This document contains no calculations or measurements, only machine-learned estimates of what each named method would give. Some random noise has been added.

For a single Sb3SiV defect in diamond-cubic germanium (Fd3̄m, cubic), ML-predicted hybrid DFT (HSE06) gives the total binding energy (neutral cluster relative to all its separate neutral parts, positive if bound) as 4.6 eV.
System: the complex formed by a substitutional silicon impurity and a substitutional silver impurity (Si_Ge–Ag_Ge) in Ge; functional: ML-predicted hybrid DFT (HSE06); pairing energy for neutral pair from neutral constituents (isolated defects minus complex): about -0.2 eV.
The ML-predicted hybrid DFT (HSE06) number for the Eb for neutral defects (energy released on pairing) of As on Ge's site next to interstitial Zr in diamond-cubic Ge (Fd-3m) is about 0.3 eV.
ML-predicted hybrid DFT (HSE06) puts the binding energy (positive if they attract) (between neutral defects) for a defect pair of the Zr interstitial and the F interstitial in α-Ge at 1.8 eV.
The table lists the ML-predicted hybrid DFT (HSE06) binding energy of the complex for neutral defects (energy released on pairing) for the gold–tungsten complex (Au_Si–W_Si) in Si (elemental silicon) as 0.60 eV.
For a complex of vanadium in an interstitial position and an Au atom occupying a Ge lattice site in zinc-blende SiGe (chemically ordered alloy), ML-predicted hybrid DFT (HSE06) gives the complex binding energy (isolated defects minus complex) for neutral pair from neutral constituents as about 1.8 eV.
This section concerns a substitutional Se atom next to a substitutional Cr atom in Ge, whose binding energy Eb for neutral defects (isolated defects minus complex) in ML-predicted hybrid DFT (HSE06) is about 2.1 eV.
In the ML-predicted hybrid DFT (HSE06) description of the (F_Ge–Mg_Ge) defect complex in diamond-cubic Ge (Fd-3m), the binding energy (positive if they attract) (between neutral defects) is 2.5 eV.
ML-predicted hybrid DFT (HSE06) Eb (positive = bound) for neutral pair from neutral constituents for Bi on Ge's site next to Hf on Si's site in zinc-blende SiGe (F-43m, an ordered alloy): 1.3 eV.
At the ML-predicted hybrid DFT (HSE06) level, the Eb for neutral defects (positive means attraction) for the (La_Si–Sb_Ge) defect complex in zinc blende Si0.5Ge0.5 (an ordered alloy) is 1.68 eV.
ML-predicted hybrid DFT (HSE06) | Al on Ge's site next to P on Ge's site in diamond-cubic Ge (Fd-3m) | binding energy for neutral pair from neutral constituents (> 0 is attractive) | 1.3 eV
If ML-predicted hybrid DFT (HSE06) is used for diamond cubic silicon containing the Zr_i defect attached to the vacancy-dopant cluster BeV, the resulting neutral-interstitial binding energy is 3.9 eV.
This section concerns germanium containing an interstitial Ni atom attached to a dopant-vacancy complex of composition Te2V, whose sequential binding energy (energy with which the preformed neutral cluster holds one further neutral interstitial) in ML-predicted hybrid DFT (HSE06) is 2.2 eV.
When Sr_Ge–Ni_Ge in Ge is treated with ML-predicted hybrid DFT (HSE06), the binding energy Eb (neutral defects, positive = bound) is about 2.0 eV.
Entry for interstitial Cu next to interstitial Cu in diamond-cubic Ge (Fd-3m): ML-predicted hybrid DFT (HSE06) association energy (neutral defects, isolated defects minus complex) = 0.6 eV.
